For comparison, MgTeS3 has an ML-estimated linear thermal expansion coefficient of 24.0 ×10⁻⁶ K⁻¹. For comparison, S3Rh28 has an ML-estimated bulk modulus B of 157 GPa.